# Estimates from a network trained on simulations for known or invented materials (not first-principles results)

ML-r2SCAN gives the Ca4IrCu3 (1 1 0) surface in Im-3m, No. 229 a surface energy γ of 0.71 J m-2.
ML-HSE06 + SOC gives MgTe/In0.5Ga0.5Sb on MgTe(110) (remark: this method failed a lab check) a valence-band edge of MgTe above that of In0.5Ga0.5Sb of -1.58 eV.
ML-r2SCAN predicts that KNbSO6 in C2, No. 5 has a K0 of 43.8 GPa.
ML-r²SCAN+rVV10 predicts that GdTa3O6 in P6322, No. 182 has a K0 of 181 GPa.
ML-HSE06 gives RbTlS5 in Cm, No. 8 a predicted VBM–CBM gap of 2.28 eV.
ML-r²SCAN+rVV10 gives La2I5 (2L) (remark: this method failed a lab check) a W_sep of 0.222 J m-2.
ML-r²SCAN+rVV10 gives non-crystalline lanthanum hafnium zirconium oxynitride (La0.45Hf0.44Zr0.11O0.71N0.71) (remark: a learned potential made the glass) a formation energy per atom (E_form) of -2.65 eV/atom.
ML-r²SCAN+rVV10 gives Cr3Si2O5(OBa)4 (2L) (remark: this method failed a lab check) a W_sep of 0.375 J m-2.
ML-r2SCAN predicts that Ba6B3As6CBr3N in P-1, No. 2 has a heat of formation of -1.31 eV/atom.
ML-r²SCAN+rVV10 with HSE06 band edges predicts that a Ni-for-Zn substitution (Ni_Zn) in MgCdZn2Se4 in I-42m, No. 121 (remark: further charges may be stable) has a (+1/0) thermodynamic transition level above the valence band edge of 0.31 eV.
ML-r2SCAN gives non-crystalline Te0.47Zr0.45S0.08 (remark: a learned potential made the glass) a low-frequency dielectric constant of 20.6.
ML-r²SCAN+rVV10 gives AlRhCl6 in C2, No. 5 a valence-band hole effective mass of 2.96 m_0.